# Values estimated by a neural network for known or invented materials (not simulated directly)

## Li<sub>3</sub>PuUF<sub>12</sub> in P4/mmm
ML-PBEsol+U results
static dielectric constant: 8.4

## YbMoO<sub>4</sub>Br in P-1
ML-r2SCAN and HSE06 results
static dielectric constant: 10.0

## GdGa<sub>3</sub>Ni<sub>4</sub>O<sub>10</sub> in C2/m
ML-r2SCAN+U, with HSE06's ε∞ results
static dielectric constant: 12.5

## Ca3Sc2Si3O12 in Ia-3d
ML-r2SCAN results
static dielectric constant: 10.7

## Sr<sub>2</sub>Cu<sub>2</sub>O<sub>3</sub> in C2/m
ML-r2SCAN results
static dielectric constant: 8.3

## Bi<sub>4</sub>MnO<sub>8</sub> in P-1
ML-r2SCAN results
static dielectric constant: 49.2

## Ba<sub>4</sub>NpS<sub>6</sub> in R-3c
ML-r2SCAN and r2SCAN+rVV10 results
static dielectric constant: 13.3

## SnGe3S4 in R3
ML-r2SCANh results
static dielectric constant: 15.2